Estimates, from a fitted model

Ti0.1075Pd0.1425Zr0.25Hf0.25Sn0.25O2 (Pbcn) is described by an ML-estimated static dielectric constant ε(0) of 18.
La3Sb3Pb6C2O20 is described by an ML-estimated static dielectric constant ε(0) of 30.
GaNiTe2 is described by an ML-estimated static dielectric constant ε(0) of 29.
HoZrTaO6 is described by an ML-estimated static dielectric constant ε(0) of 24.
NdS6TaTi is described by an ML-estimated static dielectric constant ε(0) of 63.
Mg2ScSbO6 is described by an ML-estimated static dielectric constant ε(0) of 10.